Machine-learning estimates, not calculations

When RbLuSe2(10-14) covered by SiTe2(10-10) is calculated with ML-estimated r2SCAN+rVV10 (remark: this method failed a lab check: work of separation), the ideal work of separation is 0.3 J m-2.
We ran ML-estimated r2SCAN+rVV10 on K2SO4(001) covered by MoC(10-11) (remark: this method failed a lab check: work of separation) and found that its ideal work of separation is 0.7 J m-2.
When C2/m CoGe(001) on R-3m Bi2Te3(0001) is calculated with ML-estimated r2SCAN+rVV10 (remark: this method failed a lab check: work of separation), the ideal work of separation is 1.3 J m-2.
When P6222 NbGe2(10-10) on R-3c AlF3(11-20) is calculated with ML-estimated r2SCAN+rVV10 (remark: this method failed a lab check: work of separation), the ideal work of separation is 0.9 J m-2.
We ran ML-estimated r2SCAN+rVV10 on CuNbO3(110) covered by PbTe(110) and found that its ideal work of separation is 0.7 J m-2.
When the Ga(010)/Si-terminated W5Si3(110) interface is calculated with ML-estimated r2SCAN+rVV10 (remark: this method has passed no lab check, and failed one on pairs that react), the ideal work of separation is 2 J m-2.
We ran ML-estimated r2SCAN+rVV10 on Au(100) covered by Sn(100) and found that its ideal work of separation is 1.9 J m-2.
When Fd-3m Bi2Ru2O7(111) on P4/mmm FePt(101) is calculated with ML-estimated r2SCAN+rVV10, the ideal work of separation is 1.9 J m-2.
We ran ML-estimated r2SCAN+rVV10 on PrMg2(100) covered by FePd(001) and found that its ideal work of separation is 3.2 J m-2.
When BaTe3(001) covered by Cr5B3(001) is calculated with ML-estimated r2SCAN+rVV10 (remark: this method failed a lab check: work of separation), the ideal work of separation is 2.8 J m-2.
When SrAl4O7(110) covered by Ta4AlC3(0001) is calculated with ML-estimated r2SCAN+rVV10 (remark: this method failed a lab check: work of separation), the ideal work of separation is 1.9 J m-2.
We ran ML-estimated r2SCAN+rVV10 on Cmcm Hf3AlN(001) on I4/m Ga2Te5(121) (remark: this method failed a lab check: work of separation) and found that its ideal work of separation is 2.5 J m-2.
When the Ag(001)/Sr-terminated SrZrO3(101) interface is calculated with ML-estimated r2SCAN+rVV10 (remark: this method failed a lab check: a work of adhesion's change between two substrates), the ideal work of separation is 0.7 J m-2.
We ran ML-estimated r2SCAN+rVV10 on Cmcm CaAg(111) on P63/mmc NbSe2(0001) and found that its ideal work of separation is 1.8 J m-2.
We ran ML-estimated r2SCAN+rVV10 on Pd3S(001) covered by PtSi(101) and found that its ideal work of separation is 2.9 J m-2.
When GaPO4(0001) covered by Cu3Sn(100) is calculated with ML-estimated r2SCAN+rVV10 (remark: this method failed a lab check: work of separation), the ideal work of separation is 1.5 J m-2.
When I4/mcm SrS2(112) on F-43m BAs(110) is calculated with ML-estimated r2SCAN+rVV10, the ideal work of separation is 0.8 J m-2.
When BaMg2As2(0001) covered by PdSb2(111) is calculated with ML-estimated r2SCAN+rVV10 (remark: this method failed a lab check: work of separation), the ideal work of separation is 1.8 J m-2.
We ran ML-estimated r2SCAN+rVV10 on Pbcn Mo2C(010) on Fd-3m LaRu2(111) and found that its ideal work of separation is 3.7 J m-2.
We ran ML-estimated r2SCAN+rVV10 on Ba(110) on NiSi(210) (MnP structure) (remark: this method has passed no lab check, and failed one on pairs that react) and found that its ideal work of separation is 2.3 J m-2.
We ran ML-estimated r2SCAN+rVV10 on MgAg(100) covered by Ta2C(10-10) and found that its ideal work of separation is 3.1 J m-2.
When Ir3Si(110) covered by Zr2Si(211) is calculated with ML-estimated r2SCAN+rVV10, the ideal work of separation is 5.9 J m-2.
We ran ML-estimated r2SCAN+rVV10 on FeAl6(001) covered by Bi3Se4(0001) and found that its ideal work of separation is 1.5 J m-2.
When Fm-3m Pb(110) on P63/mmc Ru(0001) is calculated with ML-estimated r2SCAN+rVV10, the ideal work of separation is 2.5 J m-2.